Approximate values from a learned model for known or invented materials (not simulated directly):

CaFeO2 [R-3m], (21-34) surface, from the bulk band edges; ML-r²SCAN+U; ionization potential: 3.3 eV
CaFe2O(LuO3)2(01-12) slab [R32], from the bulk band edges; ML-HSE06 hybrid DFT; ionization potential: 6.5 eV